Within ML-r²SCAN, Ti12IrAl3 (Pmmm) is found to have a heat of formation of -0.34 eV/atom.

Within ML-r²SCAN, the interface between PdZn and CdZnTe2(001) is found to have an interface energy of 0.93 J/m².